Approximate values from a learned model for real and hypothetical materials.

IrRhSe₂ (P3̄m1, #164) was studied in ML-r²SCAN, where its maximum integrated spin magnetization within an atomic sphere equals 0.45 Bohr magnetons.
Within ML-r²SCAN, Sc₃Ti₃Mn₄C₂ (P4/mmm, #123) is found to have a maximum integrated spin magnetization within an atomic sphere of 3.21 Bohr magnetons.
Within ML-r²SCAN, Y₄Hf₁₀Sc₆Ir₁₅ (Pnnm, #58) is found to have a maximum integrated spin magnetization within an atomic sphere of 0.25 Bohr magnetons.
Within ML-r²SCAN, Mn₆Ga₂CN (Fm3̄m, #225) is found to have a maximum integrated spin magnetization within an atomic sphere of 3.12 Bohr magnetons.